Machine-learning estimates, not calculations

With ML-estimated r2SCAN+rVV10, we obtain for P$\bar{6}$m2 NbN(10$\bar{1}$0) on P6/mmm ZrB$_2$(11$\bar{2}$0) a work of separation of 2.78 J/m². With ML-estimated r2SCAN+rVV10, we obtain for I$\bar{4}$ ZnGa$_2$Se$_4$(100) on P$\bar{4}$m2 AlInP$_2$(001) [zincblende (100)] a work of separation of 0.38 J/m². With ML-estimated r2SCAN+rVV10, we obtain for P4/mmm NbRu(101) on I4/mcm Hf$_2$Ge(101) a work of separation of 3.96 J/m². With ML-estimated r2SCAN+rVV10, we obtain for Im-3m Fe(111) on P63mc InN(0001)A (remark: this method failed a lab check: work of separation) a work of separation of 2.52 J/m². With ML-estimated r2SCAN+rVV10, we obtain for P42/mnm IrO2(101) on P6/mmm YbSi2(11-20) a work of separation of 3.06 J/m². Calculations on I41/amd Mo2N(100) on P63/mmc Tm(10-10) with ML-estimated r2SCAN+rVV10 yield a work of separation of 3.41 J/m². Calculations on Fm$\bar{3}$m YSe(100) on I4$_1$/a SrZnF$_4$(001) with ML-estimated r2SCAN+rVV10 (remark: this method failed a lab check: work of separation) yield a work of separation of 0.93 J/m². With ML-estimated r2SCAN+rVV10, we obtain for Cmmm Ta$_5$B$_6$(111) on P$\bar{6}$m2 NbN(10$\bar{1}$0) a work of separation of 2.6 J/m². With ML-estimated r2SCAN+rVV10, we obtain for Fm-3m K2Se(111) on F-43m ZnS(110) a work of separation of 0.26 J/m². With ML-estimated r2SCAN+rVV10, we obtain for Fm-3m TbAs(100) on Pm-3m AuZn(100) a work of separation of 1.55 J/m². With ML-estimated r2SCAN+rVV10, we obtain for P4/mmm MnGa(001) on P-4m2 Si3Ge(110) [diamond structure (100)] (remark: this method failed a lab check: work of separation) a work of separation of 3.15 J/m². Calculations on R32 Ni$_3$Se$_2$(10$\bar{1}$1) on F$\bar{4}$3m ZnS(110) with ML-estimated r2SCAN+rVV10 (remark: this method failed a lab check: work of separation) yield a work of separation of 0.43 J/m². Calculations on Hf(0001) on Ta-ended Ta2AlC(0001) (211 MAX structure) with ML-estimated r2SCAN+rVV10 (remark: this method has passed no lab check, and failed one on pairs that react) yield a work of separation of 4.75 J/m². With ML-estimated r2SCAN+rVV10, we obtain for Pm$\bar{3}$m MgPd(111) on R$\bar{3}$m Bi(01$\bar{1}$5) a work of separation of 1.99 J/m². Calculations on P2/c MgWO$_4$(110) on Pnma P$_2$O$_5$(100) with ML-estimated r2SCAN+rVV10 yield a work of separation of 0.69 J/m². Calculations on Fm$\bar{3}$m Rb$_2$Te(111) on Fm$\bar{3}$m LiI(110) with ML-estimated r2SCAN+rVV10 yield a work of separation of 0.22 J/m². Calculations on I4/mcm Ni$_2$B(110) on R$\bar{3}$m Sr$_2$NI(0001) with ML-estimated r2SCAN+rVV10 (remark: this method failed a lab check: work of separation) yield a work of separation of 0.59 J/m². Calculations on P6$_3$/mmc Tm(0001) on I4/mmm Ca$_4$As$_2$O(001) with ML-estimated r2SCAN+rVV10 (remark: this method failed a lab check: work of separation) yield a work of separation of 1.23 J/m². Calculations on P6$_3$/mmc Cd(0001) on R$\bar{3}$m B$_6$O(10$\bar{1}$1) with ML-estimated r2SCAN+rVV10 (remark: this method failed a lab check: work of separation) yield a work of separation of 1.82 J/m². With ML-estimated r2SCAN+rVV10, we obtain for Cc Cu$_2$GeSe$_3$(010) on Fm$\bar{3}$m NaCl(110) a work of separation of 0.5 J/m². With ML-estimated r2SCAN+rVV10, we obtain for Pnma SrSnO$_3$(010) on Pm$\bar{3}$m UO$_3$(100) a work of separation of 1.38 J/m². With ML-estimated r2SCAN+rVV10, we obtain for Fm$\bar{3}$m Pd(110) on I4$_1$md NbAs(103) a work of separation of 3.16 J/m². Calculations on Pm$\bar{3}$m NdCd(110) on P4/nmm NdSF(001) with ML-estimated r2SCAN+rVV10 (remark: this method failed a lab check: work of separation) yield a work of separation of 1.43 J/m². Calculations on Pm$\bar{3}$m FeNi$_3$(111) on R$\bar{3}$m Cs$_2$O(0001) with ML-estimated r2SCAN+rVV10 (remark: this method failed a lab check: work of separation) yield a work of separation of 0.67 J/m².